Estimated by a model fitted to DFT

## Ru₅Si₃(100) (Pbam) on CuAu₃(100) (Pm-3m)
estimated r2SCAN+rVV10 results
work of separation: 3.46 J/m²

## PbS(111) (Fm-3m) on SrIn₂P₂(0001) (P6₃/mmc)
estimated r2SCAN+rVV10 results
work of separation: 0.77 J/m²

## Cu(110) (Fm-3m) on TaAs(001) (I4₁md)
estimated r2SCAN+rVV10 results
work of separation: 3.94 J/m²

## AgGaSe₂(101) (I-42d) on ZnCl₂(010) (Pna2₁)
estimated r2SCAN+rVV10 results
work of separation: 0.53 J/m²

## Fm-3m Ag(100) on R-3c IrF3(10-14)
estimated r2SCAN+rVV10 results
remark: this method failed a lab check: work of separation
work of separation: 2.18 J/m²

## P4/nmm LaOCl(001) on F-43m InSb(100)
estimated r2SCAN+rVV10 results
work of separation: 0.22 J/m²

## TaSe₃(10-1) (P2₁/m) on Cs₂PtCl₆(111) (Fm-3m)
estimated r2SCAN+rVV10 results
remark: this method failed a lab check: work of separation
work of separation: 0.21 J/m²

## I4/mmm VNi3(101) on Fd-3m Ge(111)
estimated r2SCAN+rVV10 results
remark: this method failed a lab check: work of separation
work of separation: 3.62 J/m²

## W(110) (Im-3m) on Ac(111) (Fm-3m)
estimated r2SCAN+rVV10 results
work of separation: 2.97 J/m²

## YSi(111) (Cmcm) on NiF₂(100) (P4₂/mnm)
estimated r2SCAN+rVV10 results
remark: this method failed a lab check: work of separation
work of separation: 1.03 J/m²

## SmRh(110) (Pm-3m) on IrGe(101) (Pnma)
estimated r2SCAN+rVV10 results
work of separation: 3.02 J/m²

## SiC₂N₄(111) (Pn-3m) on Ca₄As₂O(101) (I4/mmm)
estimated r2SCAN+rVV10 results
work of separation: 1.59 J/m²

## PdGa(100) (P2₁3) on PtTe₂(0001) (P-3m1)
estimated r2SCAN+rVV10 results
work of separation: 1.02 J/m²

## Nb₅Te₄(100) (I4/m) on LaGa₂(0001) (P6/mmm)
estimated r2SCAN+rVV10 results
work of separation: 1.34 J/m²

## Cu(111) (Fm-3m) on ZrW₂(111) (Fd-3m)
estimated r2SCAN+rVV10 results
work of separation: 4.15 J/m²

## Fm-3m CdF2(110) on Pnnm RuAs2(010)
estimated r2SCAN+rVV10 results
work of separation: 0.79 J/m²

## Cd(0001) on top of LiGaO₂(100)
estimated r2SCAN+rVV10 results
remark: this method failed a lab check: a work of adhesion's change between two substrates
work of separation: 1.12 J/m²

## F-43m GaAs(110) on R-3m Cs2O(10-14)
estimated r2SCAN+rVV10 results
work of separation: 0.41 J/m²

## TbHg(110) (Pm-3m) on ScAl₃(110) (Pm-3m)
estimated r2SCAN+rVV10 results
work of separation: 2.17 J/m²

## BiVO₄(010) (C2/c) on InTaO₄(110) (P2/c)
estimated r2SCAN+rVV10 results
work of separation: 0.91 J/m²

## I-42d CuGaS2(101) on Fm-3m NaCl(110)
estimated r2SCAN+rVV10 results
work of separation: 0.42 J/m²

## ZrRu(110) (Pm-3m) on RhSi(110) (P2₁3)
estimated r2SCAN+rVV10 results
work of separation: 4.24 J/m²

## P63/mmc Cd(0001) on R-3c Al2O3(01-12)
estimated r2SCAN+rVV10 results
remark: this method failed a lab check: work of separation
work of separation: 0.62 J/m²

## YB₂(10-11) (P6/mmm) on BaTiF₆(11-20) (R-3m)
estimated r2SCAN+rVV10 results
remark: this method failed a lab check: work of separation
work of separation: 0.97 J/m²

## Pm-3m LaSn3(111) on P-3m1 HfSe2(0001)
estimated r2SCAN+rVV10 results
remark: this method failed a lab check: work of separation
work of separation: 0.56 J/m²

## Na(110) on top of Zr-terminated SrZrO₃(010)
estimated r2SCAN+rVV10 results
remark: this method failed a lab check: a work of adhesion's change between two substrates
work of separation: 0.73 J/m²

## HfIr₃(100) (Pm-3m) on Sb₂Se₃(100) (Pnma)
estimated r2SCAN+rVV10 results
remark: this method failed a lab check: work of separation
work of separation: 3.05 J/m²

## Cu₃Au(111) on top of LaAlO₃(10−14)
estimated r2SCAN+rVV10 results
remark: this method failed a lab check: a work of adhesion's change between two substrates
work of separation: 1.08 J/m²

## NiSb₂(101) (Pnnm) on CrB(010) (Cmcm)
estimated r2SCAN+rVV10 results
work of separation: 2.83 J/m²

## NiSi(011) (Pnma) on HoTl(110) (Pm-3m)
estimated r2SCAN+rVV10 results
work of separation: 2.8 J/m²

## Al(100) (Fm-3m) on RhSi(110) (P2₁3)
estimated r2SCAN+rVV10 results
work of separation: 2.15 J/m²

## P63/mmc Mo2GaC(0001) on Pm-3m NdCd(110)
estimated r2SCAN+rVV10 results
work of separation: 3.32 J/m²